Calculated results with some random noise added

approximate HSE06 predicts that F at an interstitial site as a nearest neighbour of the S-on-O substitution in monoclinic HfO2 (remark: S_O–F_i(+6) can rearrange into a lower defect; S_O–F_i(+6) may not be converged; S_O–F_i can rearrange into a lower defect; the host may rearrange around S_O(+6); S_O(+6) may not be converged; the host may rearrange around F_i(0); F_i can rearrange into a lower defect) has a binding energy (positive if they attract) (S_O(+6) + F_i(0) → S_O–F_i(+6)) of 1.84 eV.